# Values estimated by a neural network (not calculations)

ML-DFT-r2SCAN gives NaLiSO$_{4}$ (R3) a net spin moment of 0.00 μB per atom. ML-DFT-r2SCAN gives Ga$_{4}$GeTe (P-62m) a net spin moment of 0.00 μB per atom. ML-r2SCAN+rVV10 gives AgBa2AsO4 (C2/c) a net spin moment of 0.00 μB per atom. ML-DFT-HSE06 gives YLuO$_{3}$ (Pnma) a net spin moment of 0.00 μB per atom. ML-r2SCAN+rVV10 predicts that BaSc$_{11}$Hg (C2/m) has a net spin moment of 0.00 μB per atom. ML-r2SCAN+rVV10 gives Ta$_{5}$Re$_{4}$Hg$_{3}$ (P4/mmm) a net spin moment of 0.00 μB per atom. ML-r2SCAN+rVV10 predicts that K$_{3}$TaS$_{4}$ (Pnma) has a net spin moment of 0.00 μB per atom. ML-DFT-r2SCAN gives Y$_{4}$SiGe$_{2}$Te$_{2}$ (R3m) a net spin moment of 0.00 μB per atom.